{"compound": "indium phosphide", "space_group": "P63mc", "system": "C on the P site (C_{P})", "method": "ML-HSE06 hybrid DFT", "remark": "further charges may be stable", "acceptor ionization energy (0/-) [eV]": 0.05}
{"compound": "SrMgP3O2N5", "space_group": "P21/c", "system": "Mn on Mg's site", "method": "ML-r2SCAN with HSE06 band edges", "remark": "further charges may be stable", "acceptor ionization energy (0/-) [eV]": 5.25}
{"compound": "Ca2Al2Hf2O9", "space_group": "Pbcn", "system": "N on the O site (N_{O})", "method": "ML-r2SCAN with HSE06 band edges", "remark": "further charges may be stable", "acceptor ionization energy (0/-) [eV]": 2.50}
{"compound": "La2ScGdO6", "space_group": "P21/c", "system": "Sc-on-La antisite (Sc_{La})", "method": "ML-DD-RSH-CAM", "remark": "further charges may be stable", "acceptor ionization energy (0/-) [eV]": 6.07}